Surrogate-model predictions

crystal, symmetry, case, functional, remark, result
theta-aluminum oxide, -, nearest-neighbor P_Al–V_Al pair, ML-estimated hybrid DFT (HSE06), shallow levels aren't counted, (+1/0) charge transition level above the VBM 0.86 eV
CuAu-I ordered In0.5Ga0.5As, #115, "nearest-neighbor Ba_Ga–Be_In pair, ordered alloy structure", ML-predicted hybrid DFT (HSE06), shallow levels aren't counted, (0/-1) charge transition level above the VBM 0.47 eV
IGZO (InGaZnO4), #10, "nearest-neighbor Be_Zn–Zn_Ga pair, ordered alloy structure", surrogate hybrid DFT (HSE06), shallow levels aren't counted, (+1/0) charge transition level above the VBM 0.31 eV
diamond (carbon), -, nearest-neighbor S_C–Te_C pair, ML-estimated hybrid DFT (HSE06), shallow levels aren't counted, (0/-1) charge transition level above the VBM 4.43 eV
anatase titanium dioxide, -, nearest-neighbor Sr_Ti–V_Ti pair, ML-estimated hybrid DFT (HSE06), shallow levels aren't counted, (0/-2) charge transition level above the VBM 1.69 eV
monoclinic hafnia, #14, nearest-neighbor Lu_Hf–Re_Hf pair, ML-hybrid DFT (HSE06), shallow levels aren't counted, (-1/-2) charge transition level above the VBM 5.06 eV
α-quartz silica, #154, nearest-neighbor Ag_Si–As_Si pair, ML-hybrid DFT (HSE06), shallow levels aren't counted, (-1/-2) charge transition level above the VBM 3.41 eV
silicon (Si), -, F in an interstitial position neighboring vanadium in an interstitial position, surrogate hybrid DFT (HSE06), shallow levels aren't counted, (+2/+1) charge transition level above the VBM 0.05 eV
β-gallium(III) oxide, -, nearest-neighbor F_O–Re_Ga pair, estimated hybrid DFT (HSE06), shallow levels aren't counted, (+4/+3) charge transition level above the VBM 1.17 eV
monoclinic ZrO2, P21/c, As on Zr's site next to Fe on Zr's site, ML-hybrid DFT (HSE06), shallow levels aren't counted, (-3/-5) charge transition level above the VBM 4.92 eV
rhombohedral LAO, #167, nearest-neighbor Ga_La–Re_Al pair, ML-estimated hybrid DFT (HSE06), shallow levels aren't counted, (-2/-3) charge transition level above the VBM 4.99 eV
gallium nitride (GaN), -, nearest-neighbor Ti_Ga–Cr_i pair, ML-predicted hybrid DFT (HSE06), shallow levels aren't counted, (+2/+1) charge transition level above the VBM 1.9 eV
magnesium oxide (MgO), -, nearest-neighbor B_Mg–P_O pair, ML-predicted hybrid DFT (HSE06), shallow levels aren't counted, (+2/+1) charge transition level above the VBM 1.98 eV
zinc blende Si0.5Ge0.5, -, "nearest-neighbor In_Ge–F_i pair, ordered alloy structure", ML-predicted hybrid DFT (HSE06), shallow levels aren't counted, (0/-2) charge transition level above the VBM 0.77 eV
cubic boron arsenide, -, nearest-neighbor Ta_B–H_i pair, ML-estimated hybrid DFT (HSE06), shallow levels aren't counted, (+1/0) charge transition level above the VBM 1.23 eV
c-indium(III) oxide, -, nearest-neighbor C_O–Co_i pair, surrogate hybrid DFT (HSE06), shallow levels aren't counted, (+6/+5) charge transition level above the VBM 1.05 eV
HfZrO4, Pc, "Ba on Hf's site next to Be on Hf's site, an ordered alloy", ML-hybrid DFT (HSE06), shallow levels aren't counted, (0/-2) charge transition level above the VBM 1.45 eV
zinc oxide (ZnO), -, nearest-neighbor Re_Zn–N_i pair, ML-hybrid DFT (HSE06), shallow levels aren't counted, (+2/+1) charge transition level above the VBM 1.62 eV
tetragonal STO, #140, nearest-neighbor Mo_Sr–V_Ti pair, estimated hybrid DFT (HSE06), shallow levels aren't counted, (-1/-2) charge transition level above the VBM 1.98 eV
wurtzite AlN, P63mc, As on N's site next to S on N's site, estimated hybrid DFT (HSE06), shallow levels aren't counted, (+1/0) charge transition level above the VBM 5.19 eV
2H-tungsten diselenide, -, nearest-neighbor Al_W–Mo_W pair, ML-estimated hybrid DFT (HSE06), shallow levels aren't counted, (-1/-2) charge transition level above the VBM 0.59 eV
hexagonal lanthana, -, nearest-neighbor Sb_La–V_La pair, surrogate hybrid DFT (HSE06), shallow levels aren't counted, (-3/-5) charge transition level above the VBM 4.57 eV
h-BN, P63/mmc, F on N's site next to Sc on B's site, ML-hybrid DFT (HSE06), shallow levels aren't counted, (-1/-2) charge transition level above the VBM 5.05 eV
zinc telluride (ZnTe), -, nearest-neighbor Ta_Zn–Cl_i pair, ML-estimated hybrid DFT (HSE06), shallow levels aren't counted, (+2/0) charge transition level above the VBM 0.18 eV